Machine-learning estimates for real and hypothetical materials (not first-principles results)

the junction between GaAs and Al<sub>0.75</sub>Ga<sub>0.25</sub>As<sub>0.75</sub>Sb<sub>0.25</sub>, pseudomorphic on GaAs(001) was studied in ML-HSE06 + spin-orbit coupling (remark: this method failed a lab check), where its VBM of GaAs relative to Al<sub>0.75</sub>Ga<sub>0.25</sub>As<sub>0.75</sub>Sb<sub>0.25</sub> equals 0.0 eV.